Estimates for ideal, clean interfaces

Crystal & Theory & Remark & Work of separation W$_{sep}$ [J/m²] \\
\hline
Ni$_{3}$Ge(110)/ferroelectric orthorhombic HfO$_{2}$(100) & surrogate r2SCAN+rVV10 & this method failed a lab check: work of separation & 1.91 \\
R-3c Ga2O3(0001) on Pnma ThS2(001) & surrogate r2SCAN+rVV10 & - & 1.45 \\
P6/mmm YbSi2(10-11) on Pnma YCuS2(100) & surrogate r2SCAN+rVV10 & this method failed a lab check: work of separation & 0.72 \\
cubic TaN(100)/Nd$_{2}$O$_{2}$Se(0001) & surrogate r2SCAN+rVV10 & this method failed a lab check: work of separation & 1.38 \\
Fm-3m Pt(100) on Fm-3m Rh(110) & surrogate r2SCAN+rVV10 & - & 4.34 \\
ZrIr$_{3}$(110)/Ti$_{4}$O$_{5}$(101) & surrogate r2SCAN+rVV10 & - & 5.64 \\
P63/mmc Cd(0001) on Fd-3m Si(110) & surrogate r2SCAN+rVV10 & this method failed a lab check: work of separation & 1.44 \\
bcc W(110)/CuBr(110) & surrogate r2SCAN+rVV10 & this method failed a lab check: work of separation & 1.85 \\
ScRh$_{3}$(100)/Tc(10$\bar{1}$1) & surrogate r2SCAN+rVV10 & - & 5.45 \\
Mo(110)/TiB$_{2}$(10$\bar{1}$1) & surrogate r2SCAN+rVV10 & - & 4.72 \\
YbPd(111)/ZrAl$_{3}$(001) & surrogate r2SCAN+rVV10 & - & 3.41 \\
Ir(111) coating on TiAl-terminated Ti$_{3}$AlC(111) & surrogate r2SCAN+rVV10 & this method has passed no lab check, and failed one on pairs that react & 5.86 \\
Al(111)/hexagonal ZnS(10$\bar{1}$0) [4H polytype] & surrogate r2SCAN+rVV10 & this method failed a lab check: work of separation & 0.77 \\
Pm-3m MgPd(110) on Fm-3m LaTe(100) & surrogate r2SCAN+rVV10 & - & 1.48 \\
Tm(10$\bar{1}$0)/HoHg(110) & surrogate r2SCAN+rVV10 & - & 2.28 \\
P63/mmc Cr2AlC(10-10) on Fm-3m NdS(100) & surrogate r2SCAN+rVV10 & - & 1.2 \\
Ga$_{2}$AsP(100) [zincblende (110)]/Sb$_{2}$Se$_{3}$(100) & surrogate r2SCAN+rVV10 & - & 0.4 \\
Fe$_{4}$N(111)/Bi(0001) & surrogate r2SCAN+rVV10 & - & 1.91 \\
ZrC(100)/MgTe$_{2}$(100) & surrogate r2SCAN+rVV10 & this method failed a lab check: work of separation & 0.65 \\
Fd-3m ZnGa2O4(100) on R-3m LiCoO2(10-14) & surrogate r2SCAN+rVV10 & - & 1.77 \\
P4mm BaTiO3(110) on P4/nmm LaOF(001) & surrogate r2SCAN+rVV10 & - & 1.65 \\
CsO(011)/BaAgP(11$\bar{2}$0) & surrogate r2SCAN+rVV10 & - & 0.34 \\
Co$_{2}$MnGa(110)/YSi(001) & surrogate r2SCAN+rVV10 & - & 2.76 \\
NbAs(101)/AlTaO$_{4}$(010) & surrogate r2SCAN+rVV10 & this method failed a lab check: work of separation & 1.15 \\
F-43m TiNiSn(110) on Ama2 Sr2GeSe4(010) & surrogate r2SCAN+rVV10 & - & 1.34 \\
RuSi(100)/Pr$_{2}$O$_{2}$S(0001) & surrogate r2SCAN+rVV10 & - & 1.55 \\
ZrIr$_{3}$(100)/CaAg(010) & surrogate r2SCAN+rVV10 & - & 2.97 \\
MgV$_{2}$O$_{6}$(001)/ZnF$_{2}$(100) & surrogate r2SCAN+rVV10 & - & 0.82 \\
VP(10$\bar{1}$0)/Pd$_{2}$Ge(10$\bar{1}$0) & surrogate r2SCAN+rVV10 & - & 2.49 \\
Ca$_{2}$Si(100)/rhombohedral Ga$_{2}$O$_{3}$(0001) & surrogate r2SCAN+rVV10 & - & 2.51 \\
YSe(100)/Mo$_{2}$N(001) & surrogate r2SCAN+rVV10 & - & 1.92 \\
Fm-3m NaCl(110) on C2/m Al2O3(100) & surrogate r2SCAN+rVV10 & - & 0.47 \\